Estimates, from a fitted model

For each compound: ML-estimated work function Φ [eV]; ML-estimated characteristic Debye temperature [kelvin]
LiEuSe2 | 4.4 220
CH6NGeCl3 | 5.0 210
Na2SeI6 | 5.1 120
Ti0.6As0.4 | 3.9 380
ZrMn3Sn6Se14 | 5.0 190
YFe6 | 3.8 380
PbBi1.54Sb0.46Te4 | 5.1 160
MnAsN3 | 5.0 480
Mg2SiPb3Se10 | 5.1 180
Cs2Ba3 | 1.9 70
CH6NZrI3 | 4.7 170
ScC2 | 4.4 540
ZrSc2Te2S3 | 5.0 260
La0.34Ca0.66B6 [No. 221] | 2.6 880
Li4Pd5 | 3.3 290
La0.57Sr0.43MnO3 | 4.7 490
NiBa | 2.3 150
CaGe2Pt6 | 4.5 230
LiSmSe2 | 4.7 250
Be2WSe3S | 5.0 250
Zr5Pt2.5Au0.5 | 3.9 210